Estimates, from a fitted model

Each compound, then its ML-estimated formation energy [eV/atom]
Pr<sub>3</sub>Sn<sub>5</sub> -0.79
Nb<sub>2</sub>Fe<sub>2</sub>PtO<sub>10</sub> -2.05
OsCl<sub>4</sub> -0.57
Li1.6In0.4 -0.21
LiC<sub>2</sub> 0.02
RuO<sub>3</sub> -0.81
Yb<sub>3</sub>As<sub>5</sub>O<sub>12</sub> -2.32
Ce<sub>2</sub>K<sub>2</sub>Tl<sub>5</sub>Cl<sub>13</sub> -1.90
Ca<sub>2</sub>BrN -1.65
Sb2PtO6F2 -1.47
NaAl<sub>2</sub>CrSe<sub>5</sub> -1.02
In<sub>2</sub>Pb -0.02
RbBI4 -0.68
Rb<sub>3</sub>Li(MoO<sub>4</sub>)<sub>2</sub> -2.23
Ca<sub>3</sub>Zr<sub>2</sub>O<sub>7</sub> -3.62
InClO -1.70